formula, space group, case, method, remark, result
monoclinic TiNd2CaO6, "P21/c, no. 14", -, ML-DFT-r2SCAN, -, highest polar longitudinal optical phonon frequency 678 cm⁻¹
ZrZnAg2, P21/m, -, ML-DFT-r2SCAN, -, elastic tensor component C13 85 GPa
orthorhombic GaIn2PdIr2Zr3, "Amm2, no. 38", -, ML-DFT-r2SCAN, -, elastic tensor component C66 86.0 GPa
monoclinic Fr2H2Te, "C2/c, no. 15", -, ML-r²SCAN+SOC, -, valence-band spin-splitting energy 0.00 meV
triclinic Sn5Ag2MnTe5S3, "P1, no. 1", T = 300 K, ML-DFT-r2SCAN, -, lattice thermal conductivity (kL) 0.56 W/m-K
Pd4V3AsO18, P1, -, ML-DFT-r2SCAN, -, estimated direct band gap 1.18 eV
CaGaH5, Pnma, -, ML-r²SCAN shifted to the HSE06 gap, -, photovoltaic efficiency limit of a 0.5 μm film from direct optical transitions 0.0 %
Tl (0001)–ThO2 (110) (fluorite type) interface, -, -, ML-r²SCAN+rVV10, this method failed a lab check, adhesion energy Wad (capped at twice the metal's surface energy) 0.65 J m-2